Surrogate-model predictions

{"formula": "m-HfO2", "case": "nearest-neighbour configuration of an extra N atom between lattice sites and Li at an interstitial site", "xc": "ML-HSE06", "binding energy (attraction positive) for Li_i(+1) + N_i(-3) → Li_i–N_i(-2) [eV]": 1.29}